{"formula": "GaAs0.125Sb0.875/In0.3125Al0.625Ga0.0625Sb on Al0.125Ga0.875Sb(001)", "xc": "ML-HSE06+SOC", "remark": "this method failed a lab check", "barrier height for electrons going from GaAs0.125Sb0.875 to In0.3125Al0.625Ga0.0625Sb [eV]": 0.6}
{"formula": "GaAs/InGaAs (In fraction 0.5) heterojunction (substrate: GaAs(001))", "xc": "ML-HSE06+SOC", "remark": "this method failed a lab check", "barrier height for electrons going from GaAs to In0.5Ga0.5As [eV]": -0.4}
{"formula": "ZnCdSe (Zn fraction 0.3125)/In0.0625Al0.1875Ga0.75As heterojunction (substrate: GaAs(001))", "xc": "ML-HSE06+SOC", "remark": "this method failed a lab check", "barrier height for electrons going from Zn0.3125Cd0.6875Se to In0.0625Al0.1875Ga0.75As [eV]": 0.6}
{"formula": "AlAsP (P fraction 0.5625)/InAlP (In fraction 0.625) heterojunction (substrate: GaAs(001))", "xc": "ML-HSE06+SOC", "remark": "this method failed a lab check", "barrier height for electrons going from AlAs0.4375P0.5625 to In0.625Al0.375P [eV]": 0.4}
{"formula": "In0.5Ga0.5As0.5625P0.4375/ZnSSe (Se fraction 0.5625) heterojunction (substrate: GaAs(001))", "xc": "ML-HSE06+SOC", "remark": "this method failed a lab check", "barrier height for electrons going from In0.5Ga0.5As0.5625P0.4375 to ZnS0.4375Se0.5625 [eV]": 0.3}
{"formula": "ZnHgSe (Zn fraction 0.625)/In0.3125Al0.6875As0.375Sb0.625 heterojunction (substrate: MgS0.75Te0.25(001))", "xc": "ML-HSE06+SOC", "remark": "this method failed a lab check", "barrier height for electrons going from Zn0.625Hg0.375Se to In0.3125Al0.6875As0.375Sb0.625 [eV]": 1.0}
{"formula": "AlGaN (Al fraction 0.8125)/InAlN (In fraction 0.1875) heterojunction (substrate: AlN(0001))", "xc": "ML-HSE06+SOC", "remark": "this method failed a lab check", "barrier height for electrons going from Al0.8125Ga0.1875N to In0.1875Al0.8125N [eV]": -0.9}
{"formula": "SiGe (Ge fraction 0.5)/SiGe (Ge fraction 0.875) heterojunction (substrate: Ge(001))", "xc": "ML-HSE06+SOC", "remark": "this method failed a lab check", "barrier height for electrons going from Si0.5Ge0.5 to Si0.125Ge0.875 [eV]": 0.4}
{"formula": "ZnS0.6875Te0.3125/ZnSe on Zn0.25Cd0.75Se(001)", "xc": "ML-HSE06+SOC", "remark": "this method failed a lab check", "barrier height for electrons going from ZnS0.6875Te0.3125 to ZnSe [eV]": -0.1}
{"formula": "GaAs/Al0.25Ga0.75As0.25P0.75 heterojunction (substrate: In0.5Al0.5As(001))", "xc": "ML-HSE06+SOC", "remark": "this method failed a lab check", "barrier height for electrons going from GaAs to Al0.25Ga0.75As0.25P0.75 [eV]": 0.2}
{"formula": "Hg0.625Zn0.375S0.8125Te0.1875/ZnCdSe (Zn fraction 0.8125) heterojunction (substrate: Zn0.8125Cd0.1875Se(001))", "xc": "ML-HSE06+SOC", "remark": "this method failed a lab check", "barrier height for electrons going from Hg0.625Zn0.375S0.8125Te0.1875 to Zn0.8125Cd0.1875Se [eV]": 1.0}
{"formula": "InGaP (In fraction 0.3125)/AlGaP (Al fraction 0.5) heterojunction (substrate: GaAs0.9375P0.0625(001))", "xc": "ML-HSE06+SOC", "remark": "this method failed a lab check", "barrier height for electrons going from In0.3125Ga0.6875P to Al0.5Ga0.5P [eV]": -0.4}
{"formula": "InGaP (In fraction 0.5625)/AlGaAs (Al fraction 0.9375) heterojunction (substrate: InAs(001))", "xc": "ML-HSE06+SOC", "remark": "this method failed a lab check", "barrier height for electrons going from In0.5625Ga0.4375P to Al0.9375Ga0.0625As [eV]": 0.3}
{"formula": "ZnCdTe (Zn fraction 0.1875)/In0.1875Al0.8125As0.8125Sb0.1875 heterojunction (substrate: CdS0.625Se0.375(110))", "xc": "ML-HSE06+SOC", "remark": "this method failed a lab check", "barrier height for electrons going from Zn0.1875Cd0.8125Te to In0.1875Al0.8125As0.8125Sb0.1875 [eV]": 0.1}
{"formula": "InSb/In0.1875Al0.3125Ga0.5As0.8125P0.1875 heterojunction (substrate: GaSb(001))", "xc": "ML-HSE06+SOC", "remark": "this method failed a lab check", "barrier height for electrons going from InSb to In0.1875Al0.3125Ga0.5As0.8125P0.1875 [eV]": -0.2}
{"formula": "Al0.5625Ga0.4375As0.875Sb0.125/GaAsP (P fraction 0.375) heterojunction (substrate: GaAs(001))", "xc": "ML-HSE06+SOC", "remark": "this method failed a lab check", "barrier height for electrons going from Al0.5625Ga0.4375As0.875Sb0.125 to GaAs0.625P0.375 [eV]": -0.1}